This document contains no calculations or measurements, only machine-learned estimates of what each named method would give. Some random noise has been added.

If ML-predicted r²SCAN+rVV10 is used for Cu(001) bonded to baddeleyite-type ZrO₂(1̄11) with B at an areal density of 4.5 nm^-2 in between (remark: this method failed a lab check: a work of adhesion's change between two substrates), the resulting work of separation is 1.2 J m⁻².
For PtCoO₂(011̄2) coated with Pt(111), with 9.7 atoms of S per square nanometre at the boundary (remark: not checked against measurements), the interfacial work of separation at the ML-predicted r2SCAN meta-GGA level of theory is 0.9 J m⁻².
Result for the interface between Pt(111) and Al₂SiO₅(001) containing 11.4 F atoms per square nanometre (remark: not checked against measurements), ML-predicted r2SCAN meta-GGA level, interfacial work of separation (both surfaces relaxed, impurity retained by the one that binds it more strongly): 0.92 J m⁻².
Modelling RuAl(110)/ScB₂(101̄1) with an amount of S equivalent to 3/4 ML between film and substrate (remark: this method has passed no lab check, and failed one on pairs that react) with ML-predicted r²SCAN+rVV10, one finds that the relaxed separation work (lower of the values for leaving the impurity on the film or on the substrate) is 2.19 J m⁻².
The interfacial work of separation (both surfaces relaxed, impurity retained by the one that binds it more strongly) obtained with ML-predicted r²SCAN+rVV10 for the Ir(111)/OsO₂(110) interface with 0.70 ML of P (remark: this method has passed no lab check, and failed one on pairs that react) is about 1.82 J m⁻².
Next is a film of Sb(0001) on B-terminated ZrB₂(0001) with a sheet density of 6.7e14 Mn atoms per cm² at the interface (remark: not checked against measurements), where ML-predicted r2SCAN meta-GGA puts the relaxed adhesion energy (work per area to split the interface, minimized over which surface keeps the impurity) at 1.2 J m⁻².
